Approximate values from a learned model for real and hypothetical materials (not first-principles results)

When BiVSiO6 (P21/c) is calculated with ML-r²SCAN+rVV10, the effective mass (holes) is 2.02 m_0. When Ca2MnPtO6 (I4/mcm) is calculated with ML-DFT-r2SCAN, the effective mass (holes) is 2.19 m_0.